MgGeN2 [No. 33], N(Ge) by ML-HSE06 (remark: further charges may be stable) -> acceptor ionization energy (0/1-) 2.96 eV
K6V4Ag12Se15 [P-43m], Se vacancy by ML-HSE06 (remark: further charges may be stable) -> acceptor ionization energy (0/1-) 1.34 eV